A fitted model's guesses for real and hypothetical materials

[ML-DFT-r2SCAN] LiSr3PaN4 (lithium strontium protactinium nitride) (Pnna, orthorhombic): CBM effective mass = 0.81 m_0
[ML-DFT-r2SCAN] Rb2RuO2F4 (Cmc21, orthorhombic): CBM effective mass = 17.9 m_0
[ML-r2SCAN+U] Al8VTe3O16 (Pmmn, orthorhombic): CBM effective mass = 1.71 m_0
[ML-r2SCAN+rVV10] Ba5Si8O21 (C2/c, monoclinic): CBM effective mass = 0.49 m_0
[ML-r2SCAN+rVV10] ErCl3 (erbium chloride) (C2/m, monoclinic): CBM effective mass = 1.26 m_0
[ML-r2SCAN+rVV10] MgZnBeS3 (magnesium zinc beryllium sulfide) (Pna21, orthorhombic): CBM effective mass = 0.39 m_0
[ML-DFT-r2SCAN] AgInO(SO4) (C2/c, monoclinic): CBM effective mass = 0.43 m_0
[ML-DFT-r2SCAN] Sr2RhRuO8 (strontium rhodium ruthenium oxide) (P1, triclinic): CBM effective mass = 8.7 m_0
[ML-DFT-r2SCAN] Ba2Si2SO8 (P-1): CBM effective mass = 1.35 m_0
[ML-r2SCAN+U+rVV10] ordered Sn0.5Ge0.5PtO3 (I4/m, tetragonal): CBM effective mass = 0.45 m_0
[ML-r2SCAN+rVV10] C6H4BrCu2N5 (Cc, monoclinic): CBM effective mass = 5.2 m_0
[ML-r2SCAN+U] Bi2NiZrO6 (bismuth nickel zirconium oxide) (P21/c, monoclinic): CBM effective mass = 1.06 m_0
[ML-HSE06 with spin-orbit coupling where it matters, over all directions] BeGaSn2GeN5 (Cmc21, orthorhombic): CBM effective mass = 0.39 m_0
[ML-r2SCAN+rVV10] TlNpH2Br8 (P-1, triclinic): CBM effective mass = 12.7 m_0
[ML-r2SCAN+rVV10] KAgPS3 (C2/m, monoclinic): CBM effective mass = 0.44 m_0
[ML-DFT-r2SCAN] Cu2MnGeSe2S2 (R3, rhombohedral): CBM effective mass = 0.28 m_0
[ML-DFT-r2SCAN] Ba3MgTaSbO9 (P3m1): CBM effective mass = 0.82 m_0
[ML-r2SCAN+rVV10] Rb2SrCl4 (rubidium strontium chloride) (Pbam, orthorhombic): CBM effective mass = 0.46 m_0
[ML-DFT-r2SCAN] Bi(SeO3)Br (P1, triclinic): CBM effective mass = 1.01 m_0
[ML-r2SCAN+rVV10] C14H14Br2N2OZn (Pm, monoclinic): CBM effective mass = 6.5 m_0
[ML-r2SCAN+rVV10] CaSc2Te4 (calcium scandium telluride) (P-1, triclinic): CBM effective mass = 0.56 m_0
[ML-DFT-r2SCAN] Al2PI3 (I-42d): CBM effective mass = 0.52 m_0
[ML-DFT-r2SCAN] Mg2Te2O7 (Cm): CBM effective mass = 1.25 m_0
[ML-r2SCAN+rVV10] KAsBr4 (C2/c): CBM effective mass = 1.67 m_0